Estimated by a model fitted to DFT

With estimated r2SCAN+rVV10, we obtain for V2C(111) with an Os(0001) overlayer a work of separation W_sep of 5.22 J/m². Calculations on F-43m YPtSb(110) on R3m Ga3PO7(11-20) with estimated r2SCAN+rVV10 yield a work of separation W_sep of 2.31 J/m². Calculations on Pnma Sb2Se3(100) on Fm-3m K2Te(110) with estimated r2SCAN+rVV10 yield a work of separation W_sep of 0.34 J/m². With estimated r2SCAN+rVV10, we obtain for Y6WO12(01-12) with an YMg(110) overlayer (remark: this method failed a lab check: work of separation) a work of separation W_sep of 1.88 J/m². Calculations on ZrTe5(010) with a VNi3(101) overlayer with estimated r2SCAN+rVV10 yield a work of separation W_sep of 2.2 J/m². Calculations on the Mo2N(101)/Rh(001) interface with estimated r2SCAN+rVV10 (remark: this method has passed no lab check, and failed one on pairs that react) yield a work of separation W_sep of 4.39 J/m². Calculations on Amm2 BaTiO3(010) on P21/m HfS3(001) with estimated r2SCAN+rVV10 yield a work of separation W_sep of 0.4 J/m². With estimated r2SCAN+rVV10, we obtain for RbDyO2(10-11) with a PaAs(100) overlayer (remark: this method failed a lab check: work of separation) a work of separation W_sep of 1.32 J/m². With estimated r2SCAN+rVV10, we obtain for Pd2Si(10-10) with a Cu3Al(100) overlayer a work of separation W_sep of 3.09 J/m². Calculations on cubic CuI(110) with a Gd3NbO7(100) overlayer with estimated r2SCAN+rVV10 yield a work of separation W_sep of 0.79 J/m². Calculations on P-3m1 Zr5Te6(10-10) on Pnma PtSi(100) with estimated r2SCAN+rVV10 yield a work of separation W_sep of 1.63 J/m². With estimated r2SCAN+rVV10, we obtain for the BaO-ended BaZrO3(001)/Pt3Sn(111) interface (remark: this method failed a lab check: a work of adhesion's change between two substrates) a work of separation W_sep of 0.88 J/m².